compound & symmetry & theory & C$_{33}$ [GPa] \\
\hline
trigonal V$_{2}$Ca$_{2}$BaO$_{8}$ & P$\bar{3}$, #147 & ML-r2SCAN & 120 \\
tetragonal Al$_{2}$Ir$_{2}$NiMoTi$_{2}$ & P$\bar{4}$m2, #115 & ML-r2SCAN & 319 \\